Surrogate-model predictions

1. monoclinic hafnium(IV) oxide (space group No. 14), nearest-neighbor Cr_{i}–Ba_{Hf} pair: surrogate HSE06 binding energy Eb for Fermi level at the host's own trapped hole's level (positive = bound) -0.3 eV